To the reader: each result here is what a machine-learned model estimates the named functional would give, not a calculation or measurement. Some random noise has been added.

This section concerns SiGe (F-43m) containing Sb at a site normally held by Si and an interstitial Li atom as nearest neighbours, whose binding energy (separated minus paired, all defects neutral) in surrogate HSE06 is 0.2 eV.
System: the Ag(111)/ζ-Fe2N-type W2C(101) interface with 1/3 ML of N (remark: not checked against measurements); functional: surrogate r2SCAN; work of separation: 1.2 J/m².
Based on surrogate r2SCAN, the relaxed adhesion energy (work per area to split the interface, minimized over which surface keeps the impurity) for a layer of Rh(111) on a substrate of MnP-type PtSi(011) with a sheet density of 1.4e15 B atoms per cm² sandwiched between them (remark: not checked against measurements) is estimated at 2.16 J/m2.
The surrogate HSE06 result for the binding energy (drop in energy from two distant neutral defects to one neutral pair) of Mn at an interstitial site and Pd substituting for Ga in adjacent positions in the GaP lattice is 1.47 eV.
The surrogate HSE06 value of the pair stabilization energy (energy saved by combining two neutral defects into a neutral complex) for the N-on-O substitution in the first coordination shell of the vanadium-on-Al substitution in rhombohedral LaAlO3 is 4.4 eV.
Note that the surrogate r2SCAN+rVV10 interfacial work of separation for Au(001) on scheelite-type CaWO4(001) with Ti at 2.8 atoms per nm² between them (remark: this method failed a lab check: a work of adhesion's change between two substrates) is about 1.1 J/m2.
Going by surrogate r2SCAN, the relaxed work of separation (impurity left on the energetically preferred surface) for the TiN(001)/HfO2(111) (baddeleyite structure) boundary decorated with 9.2e14 S atoms per square centimetre (remark: not checked against measurements) should be 0.1 J/m².
[surrogate r2SCAN] The energy of segregation (dopant at the optimal interface site minus dopant in the semiconductor) for substitutional Te on the Si site at the Si(111) face beneath a layer of Sb (arsenic type) (remark: an idealized interface) is about -1.62 eV.
